Task: estimate the ML-r²SCAN result for RuRbP (P4/nmm).
Answer: cohesive energy 4.09 eV/atom

Task: estimate the ML-r²SCAN result for La6Y5Bi (Cmmm).
Answer: interband ε2 (2 eV) 18.4

Task: estimate the ML-r²SCAN result for SnPb3 (P6_3/m).
Answer: vibrational free energy (1000 K) -648 meV/atom

Q: What does ML-r2SCAN with HSE06 band edges give for F substituting for O in VScO4 (I4_1/a) (remark: further charges may be stable)?
A: The transition level below conduction band (+1/0) is 1.62 eV.

Q: What does ML-r²SCAN give for Sc3Co2Tc3Sb2 (P1)?
A: The interband ε2 (3 eV) is 20.3.

Q: What does ML-r2SCAN+rVV10 give for a-TaTeSe (atomic ratio Ta:Te:Se = 36:9:55) (remark: a learned potential made the glass)?
A: The mean coordination is 5.4.

Task: estimate the ML-r2SCAN + spin-orbit coupling result for YCuNi2Bi2Se6 (P-1).
Answer: valence spin splitting 0.00 meV

Q: What does ML-r²SCAN give for Y3ScSe2S2 (Pmma)?
A: The formation energy with spin-orbit coupling is -2.12 eV/atom.